These calculated values have been blurred a little, so none is exact

When a pair made of Na substituting for Zn and Ag substituting for Zn in wurtzite zinc oxide is calculated with approximate HSE06 hybrid DFT (remark: a level of Na_Zn may be missing), the binding energy for Ag(Zn)′ + Na(Zn)′ ⇌ (Ag(Zn)-Na(Zn))′′ (positive means attraction) is -0.66 eV.

We ran approximate r2SCAN meta-GGA on C diffusing interstitially in rhombohedral yttrium oxyfluoride (q = -2) (remark: At the highest saddle the closed shell isn't the lowest electronic state) and found that its migration energy barrier Em parallel to the (0 0 1) plane is 2.63 eV.

We ran approximate r2SCAN meta-GGA on Cu migration by the vacancy mechanism in Ni in Fm-3m (fcc, on Ni's site, paired with a vacancy of Ni) and found that its migration barrier for 3D percolation is 1.06 eV.

We ran approximate HSE06 hybrid DFT on a pair made of W substituting for Hf and Sr substituting for Hf in monoclinic HZO in Pc (long-range-ordered alloy) (remark: some electrons of Sr_Hf–W_Hf(-6) may be the host's own; Sr_Hf–W_Hf(-6) may not be converged; some electrons of W_Hf(-4) may be the host's own) and found that its binding energy for Sr(Hf)′′ + W(Hf)′′′′ ⇌ (Sr(Hf)-W(Hf))′′′′′′ (positive means attraction) is -1.05 eV.